Within ML-r2SCAN, tetragonal V₉MgAl₂ (space group P4/mmm, #123) is found to have a minimum unscreened plasma frequency of 1.59 eV.
tetragonal CaTiCrRhW (space group P4/mmm, #123) was studied in ML-r2SCAN, where its density ρ equals 7.88 g/cc.